Estimates, from a fitted model

# ML-estimated electron affinity EA [eV]; ML-estimated band gap energy [eV]; ML-estimated ε_0
ZnCdHg2Te4 = 4.33 0.56 14.9
Cs2Se = 0.47 3.3 7.3
Ga1.5In0.5S3 = 4.14 3.0 10.1
ZnS0.99O0.01 = 3.79 3.6 8.4
Sr4Eu6P4O23 = 3.66 3.2 12.8
Zn0.62Sn1.38N2 = 4.42 1.4 16.4
Cd0.96Hg0.04Te = 4.65 1.3 10.6